Rough figures, taken from calculations and perturbed at random

{"formula": "ordered Hf0.5Zr0.5O2", "sg": "Pc, #7", "case": "strontium-tantalum pair (Sr_Hf–Ta_Hf), an ordered alloy", "xc": "approximate HSE06", "remark": "some electrons of Sr_Hf–Ta_Hf(-5) may be the host's own; Sr_Hf–Ta_Hf(-5) may not be converged; some electrons of Ta_Hf(-3) may be the host's own", "binding energy (positive if they attract) (Sr_Hf(-2) + Ta_Hf(-3) → Sr_Hf–Ta_Hf(-5)) [eV]": -0.82}
{"formula": "wurtzite GaN", "sg": "P63mc", "case": "Ca on Ga's site next to a vacancy of N", "xc": "approximate HSE06", "binding energy (positive if they attract) (Ca_Ga(-1) + v_N(+1) → Ca_Ga–v_N(0)) [eV]": 1.05}